Throughout this document, values are a machine-learned model's estimates of what the named functional would produce, not calculations or measurements. Some random noise has been added.

Estimated interstitial detachment energy (cost of moving the added interstitial far from the cluster, all species neutral) for the Mo interstitial trapped by a monovacancy with two As substituted in its first shell in germanium (ML-estimated HSE): about 2.8 eV.
[ML-estimated r²SCAN] The relaxed work of separation for Sn (100) bonded to ZrN (110) with a sheet density of 1.0e15 F atoms per cm² in between (remark: not checked against measurements) is 0.1 J/m^2.
The entry for an interstitial Sc atom sitting between the W film and the Si (110) surface (remark: an idealized interface) records the ML-estimated r²SCAN bulk-to-interface segregation energy as -2.81 eV.
In this work, the interstitial binding energy (relative to the existing neutral cluster and a distant neutral interstitial, positive if bound) for an extra Cr atom between lattice sites trapped by a dopant-vacancy complex of composition S2V in Si at the ML-estimated HSE level is 2.0 eV.
Within the ML-estimated HSE approximation, the binding energy (positive if they attract) (between neutral defects) for Hf on Ge's site next to W on Ge's site in zinc-blende SiGe (F-43m, an ordered alloy) takes the value about 0.70 eV.
The ML-estimated HSE functional places the incremental interstitial binding energy for interstitial Li attached to a vacancy decorated with two N on adjacent substitutional sites in diamond-cubic Ge (Fd-3m) (remark: all defects neutral) at 2.4 eV.
The ML-estimated r2SCAN+rVV10 relaxed interfacial work of separation for Ta (110) on TiN (001) with F at an areal density of 9.0 nm^-2 trapped beneath the film (remark: this method has passed no lab check, and failed one on pairs that react) is about 1.0 J/m^2.
For the Mn_i-P_S complex in molybdenite (MoS2) (P6_3/mmc), the binding energy (positive if they attract) (between neutral defects) expected from ML-estimated HSE is about 2.0 eV.
The ML-estimated r²SCAN result for the segregation energy of the Al interstitial located at the Si (001)/a-Hf₂La₂O₇ boundary (remark: an idealized interface; a learned potential made the glass) is -3.77 eV.
[ML-estimated r²SCAN] The segregation energy (energy change on moving the dopant from inside the semiconductor to its most stable interface site) for B substituting for Si where Sr meets Si (111) (remark: an idealized interface) is -0.80 eV.
ML-estimated HSE E<sub>bind</sub> for neutral pair from neutral constituents (> 0 is attractive) for a pair made of a chlorine interstitial and substitutional calcium on the indium site in zinc-blende indium phosphide (F-43m): about 0.9 eV.
The entry for the Au (111)/Pt-terminated PtCoO₂ (0001) interface after the addition of a sheet density of 2.1e14 B atoms per cm² (remark: not checked against measurements) records the ML-estimated r²SCAN relaxed work of adhesion as about 2.59 J/m^2.
Using ML-estimated r²SCAN, we find that the work of separation (relaxed, with the impurity staying on whichever surface gives the lower energy) for Ag (111)/WSi₂ (001) with 13.4 atoms/nm² of Cl between film and substrate (remark: not checked against measurements) is 1.3 J/m^2.
For the TiIr₃/Si (001) heterointerface hosting Ga on a host lattice site (remark: an idealized interface), ML-estimated r²SCAN gives the bulk-to-interface segregation energy as about -1.0 eV.
For a system consisting of a single In atom replacing Ge at the junction of FeGe (FeSi type) and Ge (001) (remark: an idealized interface), the ML-estimated r²SCAN segregation energy (final minus initial energy as the dopant leaves the semiconductor interior for the best interface site) is -1.1 eV.
For the interface segregation energy (referenced to the dopant inside the semiconductor, negative if the best interface site attracts it) of interstitial H at the interface of CuSe₂ on Ge (111) (remark: an idealized interface), ML-estimated r²SCAN yields -0.44 eV.
